formula  symmetry  case  theory  remark  result
Fe3TaO7  #166  -  ML-r²SCAN+U  -  shear modulus 53 GPa
HfB2  P6/mmm  B migration by the interstitial mechanism, path: the easiest  ML-r²SCAN on a learned potential's paths  -  migration barrier 0.47 eV
Na2Ca2AlBN4  C2  (001) surface  ML-DFT (r2SCAN)  -  ionization potential 1.88 eV
Au in Ni at 850 K  -  -  ML-DFT (r2SCAN)  -  free energy of segregation to grain boundaries -0.59 eV
Fm-3m Ar(110) on Fm-3m TaN(100)  -  -  ML-r²SCAN+rVV10  this method failed a lab check  work of separation 0.24 J/m²
Ag8GaRh7S16  C2/m  Ag vacancy  ML-DD-RSH-CAM  further charges may be stable  transition level above valence band (0/-1) 0.04 eV
single-layer HfSe2 supported on Y(10-10)  -  -  ML-r²SCAN+rVV10  -  unrelaxed work of separation 2.08 J/m²
NdZr15O32  P-3m1  -  ML-DFT (r2SCAN)  -  bulk modulus 202 GPa